formula; space group; method; remark; highest Γ-point phonon frequency [cm^-1]
Pb3(C2O4)(SeO3)2; C2/m; ML-r2SCAN+U; without LO-TO splitting; 1433
Ag4HfSe4; I-42m; ML-r2SCAN; without LO-TO splitting; 239
BaGe2F6; C2/c; ML-r2SCAN; without LO-TO splitting; 548
FeP2Se6; C2; ML-r2SCAN+rVV10; without LO-TO splitting; 482
CaZnSi3; I4mm; ML-r2SCAN; without LO-TO splitting; 379
In4Te7; P1; ML-r2SCAN+rVV10; without LO-TO splitting; 197
Sr2SmNbO6; P21/c; ML-r2SCAN; without LO-TO splitting; 775
BeSe (beryllium selenide); F-43m; ML-r2SCAN; without LO-TO splitting; 518
Ca4SnBi4; P212121; ML-HSEsol; without LO-TO splitting; 204
PrCu2ScO2Se2; P4mm; ML-r2SCAN; without LO-TO splitting; 509
Hf2Cu2AlBi; P-1; ML-r2SCAN; without LO-TO splitting; 324
Co2P5O15; P2/c; ML-r2SCAN; without LO-TO splitting; 1274
Y3Sc2Sb3; P-62m; ML-r2SCAN; without LO-TO splitting; 229
SrCo2F6; P-31m; ML-r2SCAN+U; without LO-TO splitting; 446
Ti3Sn7O20; R32; ML-r2SCAN; without LO-TO splitting; 791
NaMgScTeSe2; R-3m; ML-r2SCAN; without LO-TO splitting; 297
SrFe3(CO3)4; R3; ML-r2SCAN+U; without LO-TO splitting; 1496
HgGa2Te4 (mercury gallium telluride); I-4; ML-r2SCAN+rVV10; without LO-TO splitting; 213
Ba3YMnW3O14; P-1; ML-r2SCAN+U; without LO-TO splitting; 851
Mn2O3F; Amm2; ML-r2SCAN+U; without LO-TO splitting; 717
HgSi2O4; F-43m; ML-r2SCAN; without LO-TO splitting; 1197
Na6Mg(SO4)4; P21/c; ML-r2SCAN; without LO-TO splitting; 1236
Sr6Pr4MnO13; Cmce; ML-PBEsol+U; without LO-TO splitting; 557
CuBS2; P-1; ML-r2SCAN; without LO-TO splitting; 959
RbAu(IO3)4; C2; ML-r2SCAN; without LO-TO splitting; 839
FrTi2Tl4F16; P-1; ML-r2SCAN0; without LO-TO splitting; 642
Na2PaMoO6; C2/m; ML-r2SCAN; without LO-TO splitting; 815
Sr4LaZnBi2O5F6; P-31m; ML-r2SCAN; without LO-TO splitting; 520
Ca6HfO8; R-3m; ML-r2SCAN; without LO-TO splitting; 597
SrSm2O4 (strontium samarium oxide); Pnma; ML-r2SCAN; without LO-TO splitting; 605
BaFe2F8; I222; ML-r2SCAN+U; without LO-TO splitting; 591
ε-diiron carbide; P-31m; ML-r2SCAN; without LO-TO splitting; 675